formula  space group  system  method  remark  result
β-(Al$_{0.625}$Ga$_{0.375}$)$_2$O$_3$/β-(Al$_{0.75}$In$_{0.25}$)$_2$O$_3$ heterostructure, coherently strained to ($\bar{2}$01)-oriented β-AlGaO$_3$  -  -  an ML model of a dielectric-dependent hybrid + SOC  this method failed a lab check  E$_c$(second layer) - E$_c$(first layer) -0.2 eV
orthorhombic Cd$_2$ZnO$_3$  Imm2, No. 44  lithium replacing zinc, at the allowed chemical potentials that minimize its formation energy  ML-r²SCAN with HSE06 band edges  further charges may be stable  formation energy (E$_F$ = E$_g$/2) 1.5 eV
non-crystalline B$_{20}$Fe$_{65}$Hf$_7$Zr$_8$  -  -  ML-r2SCAN  a learned potential made the glass  per-atom formation energy 0.0 eV atom⁻¹
AlGaN$_2$ (010) [wurtzite (10-10)] with an iron (110) overlayer, lattice match 4  -  -  ML-r²SCAN+rVV10 with HSE06 band edges  this method failed a lab check  Schottky barrier to the conduction band 2.0 eV
tetragonal CdCr(112)  P4/mmm, No. 123  -  ML-r²SCAN+rVV10  -  workfunction 4.0 eV
monoclinic In$_2$Ag$_2$Sn  C2/m, No. 12  -  ML-r2SCAN  -  unscreened plasma frequency 6.8 eV
film of strontium (111) on molybdenum monocarbide (10$\bar{1}$0) (tungsten carbide type)  -  -  ML-r²SCAN+rVV10  this method failed a lab check  ideal work of separation (W$_{sep}$) 2.5 J/m²
film of Nb$_3$Se$_4$ on diamond (110)  -  -  ML-r²SCAN with HSE06 band edges  this method failed a lab check  Schottky barrier to the conduction band 3.9 eV
amorphous SiO2/HfO2 with an oxide layer of 75% V and 25% Li  -  -  ML-r2SCAN  a learned potential made the glass; this method failed a lab check; the HfO2 is largely crystalline  shift in threshold voltage -0.52 V
Y4MnOTe6  P63mc  neutral Mn vacancy, Mn-rich  ML-r2SCAN  -  formation enthalpy 1.3 eV
rhombohedral Sr$_7$Co$_2$Ge$_7$RhS$_{18}$  R3m, No. 160  diffusion of interstitial germanium, ion charge: 2, path: the easiest  ML-r²SCAN+rVV10 on a learned potential's paths  -  migration barrier E$_m$ 0.6 eV
triclinic Sr$_2$Ca$_9$MgCd$_3$O$_{15}$  P$\bar{1}$, No. 2  -  ML-r2SCAN  -  compression modulus 119 GPa
trigonal CaZr$_2$N$_3$  P$\bar{3}$m1, No. 164  -  ML-r2SCAN  -  formation energy per atom -1.8 eV atom⁻¹
monoclinic BaMnBr$_4$(001)  P2$_1$/c, No. 14  from the bulk band edges  ML-r²SCAN+U  -  ionization energy 6.7 eV
SrMgCdP2  P21/c  interstitial H  an ML model of the study of a defect (r²SCAN+rVV10, against HSE06's band edges)  further charges may be stable  defect formation enthalpy at mid-gap E$_F$ under the growth conditions most favourable to the defect 1.5 eV
Si$_{0.21875}$Ge$_{0.65625}$Sn$_{0.125}$/GaAsSb (Sb fraction 0.125) heterostructure, coherently strained to (110)-oriented Si  -  -  ML-HSE06 + SOC  this method failed a lab check  E$_v$(first layer) - E$_v$(second layer) 0.4 eV
amorphous SiO$_2$/HfO$_2$ stack with an oxide layer whose cations are 75% beryllium and 25% gadolinium  -  -  ML-r2SCAN  a learned potential made the glass; this method failed a lab check; the HfO2 is largely crystalline  shift in threshold voltage -0.09 V
glassy Si$_{0.62}$Sr$_{0.38}$O$_{1.62}$  -  -  ML-r2SCAN  a learned potential made the glass  ΔE$_{form}$ -3.1 eV atom⁻¹
AcSmPd2Se2O8  P1  -  ML-r2SCAN  4f levels left out  estimated band gap E$_g$ 1.5 eV
monoclinic C$_5$H$_{12}$N$_2$O  C2/c, No. 15  -  ML-r2SCAN  without LO-TO splitting  ω$_{max}$(Γ) 3221 1/cm
SrCa2As2  P-3m1  -  ML-r2SCAN  -  static k value 13
cubic RhGa$_4$(110)  Im$\bar{3}$m, No. 229  -  an ML model of the study of adsorption in HSE06+D4 (starting from r²SCAN's structures)  -  ΔE$_{ads}$(OH) at the HSE06-D4 level -0.7 eV
Ca5Nb4O15  P-3m1  -  ML-r2SCAN  -  formation energy per atom -3.2 eV atom⁻¹
Sr6AlSn  Pmm2  -  ML-PBEsol  -  resistivity ρ at 300 K 87 μΩ-cm
orthorhombic Sc$_2$NiAs  Amm2, No. 38  -  ML-r²SCAN+rVV10  -  modulus of rigidity 66 GPa
Ta4TiCuRh9  P4/mmm  -  ML-r2SCAN  -  unscreened plasma frequency 3.5 eV
NaSi2(PO4)3  R-3c  -  ML-r2SCAN  -  compression modulus 143 GPa
cubic Sc$_4$GeS$_4$  Pa$\bar{3}$, No. 205  interstitial copper atom  an ML model of the study of a defect (r²SCAN, against HSE06's band edges)  further charges may be stable  defect formation enthalpy at mid-gap E$_F$ under the growth conditions most favourable to the defect 0.6 eV
monoclinic Sr$_3$Ca$_2$Ga$_6$O$_{14}$  Pc, No. 7  -  ML-r2SCAN  -  ε$_{elec}$ from r2SCAN 3.2
yttrium fluoride (010) with a titanium trialuminide (101) overlayer  -  -  ML-r²SCAN+rVV10 with HSE06 band edges  this method failed a lab check  Schottky barrier to the conduction band 3.0 eV
tetragonal TaNbCrFeO$_8$  P$\bar{4}$m2, No. 115  -  ML-r²SCANh  without LO-TO splitting  ω$_{max}$(Γ) 848 1/cm
Sr2Sc2O5  C2/m  Sn on Sc's site  an ML model of the study of a defect (r²SCAN, against HSE06's band edges)  further charges may be stable  defect formation enthalpy at mid-gap E$_F$ under the growth conditions most favourable to the defect 0.3 eV